Calculated results with some random noise added

Q: What does approximate HSE06 give for a pair made of a substitutional O impurity at the S site and a Mo vacancy in 2H-MoS2 (remark: O_S–v_Mo(-3) may not be converged; at or just beyond a band edge in HSE06)?
A: The charge-state transition level (−2/−3) referenced to the VBM is 1.19 eV.

Task: estimate the approximate HSE06 result for a pair made of a substitutional C impurity at the Al site and a substitutional F impurity at the O site in sapphire (Al2O3) (remark: C_Al–F_O(-3) has rearranged away from the named sites; C_Al–F_O can rearrange into a lower defect).
Answer: charge-state transition level (0/−3) referenced to the VBM 5.77 eV

Task: estimate the approximate HSE06 result for a pair made of a substitutional C impurity at the O site and a substitutional F impurity at the O site in bixbyite In2O3 (Ia-3).
Answer: charge-state transition level (+3/+1) referenced to the VBM 2.2 eV

Q: What does approximate HSE06 give for a pair made of a substitutional Ti impurity at the Hf site and interstitial O in ferroelectric orthorhombic HfO2?
A: The charge-state transition level (0/−2) referenced to the VBM is 2.1 eV.

Task: estimate the approximate HSE06 result for a pair made of a substitutional C impurity at the N site and a N vacancy in sinoite (N2OSi2) (remark: C_N–v_N can rearrange into a lower defect; at or just beyond a band edge in HSE06).
Answer: charge-state transition level (−2/−3) referenced to the VBM 6.25 eV

Q: What does approximate HSE06 give for C on O's site next to S on O's site in alpha-quartz SiO2 (P3221) (remark: C_O–S_O(-1) has rearranged away from the named sites; C_O–S_O(-2) has rearranged away from the named sites)?
A: The charge-state transition level (−1/−2) referenced to the VBM is 4.75 eV.

Q: What does approximate HSE06 give for a pair made of a substitutional Pt dopant and a substitutional Te dopant in Si?
A: The charge-state transition level (+2/+1) referenced to the VBM is 0.13 eV.

Q: What does approximate HSE06 give for a substitutional F impurity at the N site in GaN?
A: The charge-state transition level (+2/0) referenced to the VBM is 2.62 eV.

Q: What does approximate HSE06 give for a pair made of a La vacancy and an O vacancy in hexagonal La2O3?
A: The charge-state transition level (−1/−2) referenced to the VBM is 3.86 eV.

Q: What does approximate HSE06 give for a pair made of a substitutional B impurity at the Si site and a Si vacancy in 4H-CSi (P63mc) (remark: B_Si–v_Si(+1) can rearrange into a lower defect; B_Si–v_Si(0) can rearrange into a lower defect; B_Si–v_Si can rearrange into a lower defect; at or just beyond a band edge in HSE06)?
A: The charge-state transition level (+1/0) referenced to the VBM is -0.38 eV.

Task: estimate the approximate HSE06 result for a pair made of a substitutional Sc impurity at the Zr site and a substitutional Ta impurity at the Zr site in monoclinic O2Zr (P21/c).
Answer: charge-state transition level (+2/+1) referenced to the VBM 0.53 eV

Q: What does approximate HSE06 give for Ca on Y's site next to Si on Y's site in cubic Y2O3 (Ia-3) (remark: the host may rearrange around Ca_Y–Si_Y(+2))?
A: The charge-state transition level (+2/+1) referenced to the VBM is 1.17 eV.

Q: What does approximate HSE06 give for a pair made of a substitutional N impurity at the S site and a W vacancy in tungstenite (S2W) (P63/mmc)?
A: The acceptor ionization energy (0/−1) is 0.19 eV.

Task: estimate the approximate HSE06 result for O on P's site next to Te on P's site in zinc-blende GaP (F-43m) (remark: the host may rearrange around O_P–Te_P(0)).
Answer: charge-state transition level (+2/0) referenced to the VBM -0.12 eV

Task: estimate the approximate HSE06 result for a pair made of a substitutional C impurity at the O site and a substitutional La impurity at the Zr site in ordered Hf0.5Zr0.5O2 (Pc) (ordered alloy phase).
Answer: acceptor ionization energy (0/−1) 3.11 eV

Q: What does approximate HSE06 give for a pair made of a substitutional Ag impurity at the Zn site and a Zn vacancy in OZn?
A: The acceptor ionization energy (0/−1) is 0.44 eV.

Q: What does approximate HSE06 give for a pair made of a substitutional Zn impurity at the Al site and a substitutional Zr impurity at the Al site in AlN?
A: The charge-state transition level (+1/0) referenced to the VBM is 0.72 eV.

Task: estimate the approximate HSE06 result for C on Si's site next to Ti on Si's site in β-Si3N4 (P63/m).
Answer: charge-state transition level (+1/0) referenced to the VBM 0.51 eV

Q: What does approximate HSE06 give for a pair made of a substitutional Al dopant and interstitial C in C (Fd-3m)?
A: The charge-state transition level (−1/−2) referenced to the VBM is 3.76 eV.

Q: What does approximate HSE06 give for a substitutional N impurity at the O site in GaInO4Zn (P2/m) (ordered alloy phase) (remark: N_O(+4) may not be converged)?
A: The charge-state transition level (+4/0) referenced to the VBM is 1.58 eV.

Task: estimate the approximate HSE06 result for a pair made of a substitutional Sb impurity at the Ge site and a Ge vacancy in rutile GeO2 (P42/mnm) (remark: the host may rearrange around Sb_Ge–v_Ge(+3); a lower state of Sb_Ge–v_Ge(+3) may be missing; the host may rearrange around Sb_Ge–v_Ge(+1)).
Answer: charge-state transition level (+3/+1) referenced to the VBM 0.83 eV